Surrogate-model predictions

Compound & Space group & System & Theory & Result \\
\hline
crystalline InGaZnO4, with Ga and Zn ordered in rows & - & substitutional Ca on the Ga site directly beside the Cd-on-In substitution & ML-estimated HSE06 & binding energy at E_F = the conduction band's bottom -0.33 eV \\
zinc-blende SiGe & F-43m & vacancy of Si next to interstitial Mn, an ordered alloy & ML-estimated HSE06 & binding energy (positive if they attract) (v_Si(-1) + Mn_i(0) → v_Si–Mn_i(-1)) 2.45 eV \\
bixbyite In2O3 & - & B on In's site next to Se on O's site & ML-HSE06 & fixed-charge binding energy for B_In(0) + Se_O(0) → B_In–Se_O(0) 1.11 eV \\
diamond-cubic Ge & Fd-3m & substitutional Zn on the Ge site adjacent to In substituting for Ge & ML-HSE06 & binding energy of the complex formed via In_Ge(-1) + Zn_Ge(-2) + 2 h⁺ → In_Ge–Zn_Ge(-1) 0.06 eV \\
wurtzite AlN & P63mc & nearest-neighbor pair of Nb replacing an Al atom and Hf on the Al site & ML-HSE06 & binding energy of the pair in charge state -2 1.51 eV \\
α-quartz SiO2 & - & Mg on Si's site next to interstitial Si & ML-estimated HSE06 & binding energy (attraction positive) for Mg_Si(-1) + Si_i(+2) → Mg_Si–Si_i(+1) 5.35 eV \\
BN & F-43m & Co interstitial paired with an extra Cr atom between lattice sites at nearest-neighbour distance & ML-predicted HSE06 & energy gain upon Co_i(+2) + Cr_i(+2) → Co_i–Cr_i(+4) -1.92 eV \\
HfZrO4 & Pc & Mg_Zr-Si_Hf complex, an ordered alloy & ML-HSE06 & equilibrium binding energy at the conduction band's bottom -0.22 eV \\
orthorhombic Si2N2O & - & Ti_Si-Ni_i complex & ML-predicted HSE06 & energy released by the reaction Ti_Si(0) + Ni_i(+1) → Ti_Si–Ni_i(+1) 0.37 eV \\
diamond cubic Si & Fd-3m & complex of Bi at a Si site and a Co_i interstitial & ML-estimated HSE06 & binding energy evaluated at the conduction band's bottom 0.24 eV \\
zinc-blende GaAs & - & nearest-neighbor pair of Sc in place of one Ga atom and Li in place of one Ga atom & ML-predicted HSE06 & binding energy in the neutral charge state 0.08 eV \\
monoclinic HfO2 & - & W on Hf's site next to interstitial Li & ML-HSE06 & binding energy of the complex formed via W_Hf(+1) + Li_i(+1) → W_Hf–Li_i(+2) -0.05 eV \\